Rough figures, taken from calculations and perturbed at random.

Estimated valence band discontinuity ΔE_v (positive if higher in the film) for a SiC(110) (F-43m)/Y2O3(110) (Ia-3) junction (approximate r²SCAN+rVV10 with HSE06 band edges): 2.1 eV.
Question: For a Cs2HgO2(001) (I4/mmm)/MgF2(100) (P42/mnm) junction, what is the valence band discontinuity ΔE_v (positive if higher in the film) in approximate r²SCAN+rVV10 with HSE06 band edges? Answer: about 7.93 eV.
Approximate r²SCAN+rVV10 with HSE06 band edges | a Cu2CdSnTe4(101) (I-42m)/CsPbBr3(010) (Pnma) junction | valence band discontinuity ΔE_v (positive if higher in the film) | about 1.48 eV
In this work, the valence band discontinuity ΔE_v (positive if higher in the film) for a Sc2Te3(001) (Fddd)/BiOBr(001) (P4/nmm) junction at the approximate r²SCAN+rVV10 with HSE06 band edges level is 3.30 eV.
The predicted valence band discontinuity ΔE_v (positive if higher in the film) for Fm-3m HfO2(110) on F-43m YNiSb(110), using approximate r²SCAN+rVV10 with HSE06 band edges, is about -3.86 eV.
In the approximate r²SCAN+rVV10 with HSE06 band edges description of an AlP(110) (F-43m)/MgF2(100) (P42/mnm) junction, the valence band discontinuity ΔE_v (positive if higher in the film) is 6.23 eV.
The approximate r²SCAN+rVV10 with HSE06 band edges data give the valence band discontinuity ΔE_v (positive if higher in the film) for an Y2SiO5(10-1) (C2/c)/ZnTe(110) (F-43m) junction as about -2.83 eV.
As for an In4Se3(010) (Pnnm)/AlInP2(001) (P-4m2) [zincblende (100)] junction, the valence band discontinuity ΔE_v (positive if higher in the film) with approximate r²SCAN+rVV10 with HSE06 band edges comes out at about -0.32 eV.
